Estimated by a model fitted to DFT

Compound; Theory; Remark; Work of separation per unit area [J/m^2]
cubic Nb(110) on top of monoclinic ScNbO4(010); surrogate r2SCAN+rVV10; this method failed a lab check: work of separation; 2.13
hexagonal Ti(10-10) on top of TaN(10-10) (P-6m2); surrogate r2SCAN+rVV10; -; 4.33